Learned estimates of DFT results for materials that may not exist

ML-r²SCAN run on La₃ZrGe₆Bi₄ (Cmcm) finished: interband ε2 (1.25 eV) = 35.2
ML-r²SCAN run on Sc₄ZrIn₂ (P1̄) finished: interband ε2 (1.25 eV) = 30.1
ML-r²SCAN run on Y4Pt5Cu (C2/m) finished: interband ε2 (1.25 eV) = 25.2
ML-r²SCAN run on Zr₂InBi₂Au₂ (C2/m) finished: interband ε2 (1.25 eV) = 32.2
ML-r²SCAN run on ZrRuRhBi (Pmmm) finished: interband ε2 (1.25 eV) = 25.0
ML-r²SCAN run on BaPdAuIn (R3m) finished: interband ε2 (1.25 eV) = 12.7
ML-r²SCAN run on Sr₂Ga₇Ag₁₃GeAu₃ (P2₁/m) finished: interband ε2 (1.25 eV) = 35.0
ML-r²SCAN run on Ba6In2Al (P-62m) finished: interband ε2 (1.25 eV) = 22.0
ML-r²SCAN run on Co₃Pt₄ (I4/mmm) finished: interband ε2 (1.25 eV) = 39.7
ML-r²SCAN run on Y₆Sn₂SeN (Fm3̄m) finished: interband ε2 (1.25 eV) = 18.2
ML-r²SCAN run on Mg₂Au₈Zn (Immm) finished: interband ε2 (1.25 eV) = 30.0
ML-r²SCAN run on HfCu2Sn2 (I4/mmm) finished: interband ε2 (1.25 eV) = 32.1
ML-r²SCAN run on Ti₅Cr₄Al (P4/mmm) finished: interband ε2 (1.25 eV) = 22.5
ML-r²SCAN run on ordered Hf₀.₅Ti₁.₅CoN₂ (Ccce) finished: interband ε2 (1.25 eV) = 22.7
ML-r²SCAN run on YPd3 (Pm-3m) finished: interband ε2 (1.25 eV) = 3.43
ML-r²SCAN run on Hf₁₈Fe₁₀Co₅CuNi₂ (Immm) finished: interband ε2 (1.25 eV) = 23.7
ML-r2SCAN+rVV10 run on Y₄CO (P2/m) finished: interband ε2 (1.25 eV) = 13.9
ML-r²SCAN run on V2Rh3Ir (P2/m) finished: interband ε2 (1.25 eV) = 59.4
ML-r²SCAN run on Ag₃CdAl₆ (P3̄m1) finished: interband ε2 (1.25 eV) = 53.0
ML-r²SCAN run on Bi₃TiNi₈ (R3m) finished: interband ε2 (1.25 eV) = 44.1
ML-r²SCAN run on Ca₂AgZn₄Al₃ (P4̄m2) finished: interband ε2 (1.25 eV) = 18.9
ML-r²SCAN run on Sc₂Ni₆Sb (R3̄m) finished: interband ε2 (1.25 eV) = 36.3
ML-r²SCAN run on LaCa₂InAu₄ (R3̄m) finished: interband ε2 (1.25 eV) = 32.1
ML-r²SCAN run on Ga₂Cu₄SiTcAu₁₂ (Amm2) finished: interband ε2 (1.25 eV) = 39.3
ML-r²SCAN run on Na₉HfMg₆Nb₂Au₃ (C222₁) finished: interband ε2 (1.25 eV) = 29.7
ML-r²SCAN run on ScMgNiCu (F4̄3m) finished: interband ε2 (1.25 eV) = 8.4
ML-r²SCAN run on Ho3Sc8PS9O2 (Pm) finished: interband ε2 (1.25 eV) = 13.0
ML-r²SCAN run on NiPd₂Sb₂ (Ibam) finished: interband ε2 (1.25 eV) = 36.1
ML-r²SCAN run on CrNi₂Sn₂OsRh₂ (P3̄1m) finished: interband ε2 (1.25 eV) = 32.9
ML-r²SCAN run on Y₆Zn₉CuNi₂Au₁₂ (Cm) finished: interband ε2 (1.25 eV) = 28.4
ML-r²SCAN run on AgFe₆Ga (Amm2) finished: interband ε2 (1.25 eV) = 24.0
ML-r²SCAN run on YPt₆Cu₅ (Cmmm) finished: interband ε2 (1.25 eV) = 28.7